Machine-learning estimates, not calculations

| crystal | symmetry | system | theory | pairing energy ((Sn_Hf–Mn_i)[+3] formed from Sn_Hf[0] + Mn_i[+3], isolated defects minus complex) [eV] |
|---|---|---|---|---|
| monoclinic hafnium(IV) oxide | P21/c | tin-manganese pair (Sn_Hf–Mn_i) | ML-predicted HSE06 hybrid DFT | 0.34 |